According to ML-HSE06, Si₂OS₃ (space group P3̄1m, trigonal) has a static relative permittivity of 4.96.
At the ML-r2SCAN level, Tl₃Hg₂PbF₉ (thallium mercury lead fluoride) (space group P1̄, triclinic) shows an effective mass of electrons of 1.11 m_e.
According to ML-r2SCAN+rVV10, monolayer WS2 on NbSe2 has a work per unit area to rigidly separate the interface of 0.30 J/m².
At the ML-r2SCAN level, the crystalline HfN–a-HfO₂ interface (remark: a learned potential made the glass; this method failed a lab check) shows an effective work function of 3.55 eV.
According to ML-r2SCAN, Rb2LiIrH4 (space group Fddd) has an effective hole mass of 5.4 m_e.
According to ML-r2SCAN, Cu₄O₄N (space group P4₂/nmc, tetragonal) has a bulk modulus K of 114 GPa.
According to ML-r2SCAN, Ti₁₅Zr₄Hf₆Si₁₀Ge₁₅ (space group I4̄3m, cubic) has a bulk modulus K of 137 GPa.
At the ML-r2SCAN+rVV10 level, amorphous 46Ta₂O₅·54SrO (remark: a learned potential made the glass) shows an E_form of -3.19 eV atom⁻¹.
At the ML-r2SCAN level, the (112̄0) surface plane of WMo₆ intermetallic (space group R3̄m, rhombohedral) shows an electron work function of 4.61 eV.
At the ML-HSE06 level, the point defect V(C) in C₃H₄BN₂I₃ (space group P1̄, triclinic) (remark: further charges may be stable) shows a (0/-) defect level above the top of the valence band of 2.32 eV.
At the ML-r2SCAN+rVV10 level, Sr₃RhGe₃ (strontium rhodium germanide) (space group C2/m, monoclinic) shows a predicted bandgap of 0.00 eV.
According to ML-r2SCAN+rVV10, the B-terminated ScB₂(112̄1)/In(101) interface (remark: this method failed a lab check) has an interfacial cleavage energy of 1.95 J/m².
According to ML-r2SCAN+rVV10 with HSE06 band edges, the point defect Li(Cd) in AgCd₂GaS₄ (silver cadmium gallium sulfide) (space group Pnma, orthorhombic) (at the allowed chemical potentials that minimize its formation energy) (remark: further charges may be stable) has a formation energy ΔEf with the Fermi level at the center of the bandgap of 0.24 eV.
At the ML-r2SCAN+rVV10 with HSE06 band edges level, 1L Sb₂Te₃ on a Fe(110) electrode (remark: this method failed a lab check) shows a Schottky barrier to the conduction band of -0.25 eV.
According to an ML model of a learned potential, a-Ti₁₀Ge₇Te₅₇Se₂₆ has a mass density ρm of 5.07 g/cm^3.
According to ML-r2SCAN+rVV10, cubic BaS(100) on a tetragonal AgLaOS(102) substrate (remark: this method failed a lab check) has a work of separation (WoS) of 0.85 J/m².
According to ML-r2SCAN+rVV10, orthorhombic Sr₂In₂O₅(100) on a cubic ZnSe(110) substrate (remark: this method failed a lab check) has a work of separation (WoS) of 1.52 J/m².
According to ML-r2SCAN+D3, amorphous Sb21Ge10Te69 (remark: a learned potential made the glass) has an E_form of 0.03 eV atom⁻¹.
At the ML-r2SCAN+rVV10 level, a-Si₄₆B₃₄H₂₀ (at.%, 2.183 g/cm3) (remark: a learned potential made the glass) shows an E_form of 0.21 eV atom⁻¹.
According to ML-r2SCAN, Ba3LiZnAsO10 (space group Imma) has a formation energy per atom of -2.02 eV atom⁻¹.
At the ML-r2SCAN and r2SCAN+rVV10 level, Mg5Bi2Sb8 (space group P-1) shows an electronic dielectric constant of 18.2.
At the ML-r2SCAN+rVV10 level, Mg₂SiTe₄ (space group I4̄, tetragonal) shows a formation energy per atom of -0.57 eV atom⁻¹.
According to ML-r2SCAN, Al₃Zn₃Si₈Ru₂ (space group Cmme, orthorhombic) has a shear modulus μ of 80 GPa.
According to ML-RPBE, the (100) surface plane of LaZnRh₂S₄ (lanthanum zinc rhodium sulfide) (space group P4₂/mmc, tetragonal) has an Ead of O using RPBE of 0.48 eV.
At the ML-r2SCAN level, LaAgSi₂ (lanthanum silver silicide) (space group P6mm, hexagonal) shows a ħω_p of 2.73 eV.
At the ML-r2SCAN level, the (211) surface plane of YRh₄Ag intermetallic (space group F4̄3m, cubic) shows a surface energy per unit area of 1.94 J/m².
According to ML-r2SCAN+rVV10, Zn₂AtCl₃ (space group Pmm2, orthorhombic) has an effective mass of electrons of 0.29 m_e.
At the ML-r2SCAN+rVV10 level, a-Ti₀.₄₈Mg₀.₂₉La₀.₂₃O₀.₇₄₈N₀.₅₆₄ (remark: a learned potential made the glass) shows an E of 115 GPa.
According to ML-r2SCAN, Zr2Sb2O7 (space group C2/c) has an effective hole mass of 1.63 m_e.
According to ML-RPBE, the (0001) surface plane of CsRbCd₂Sb₂ (cesium rubidium cadmium antimonide) (space group P3̄, trigonal) has an Ead of H using RPBE of 0.85 eV.
At the ML-r2SCAN level, Nd₃HfN₄ (neodymium hafnium nitride) (space group P2₁2₁2, orthorhombic) shows a bulk modulus K of 154 GPa.
At the ML-r2SCAN+rVV10 level, the (0001) surface plane of Ta₃TiSe₆ (tantalum titanium selenide) (space group P6₃/mcm, hexagonal) shows an electron work function of 3.41 eV.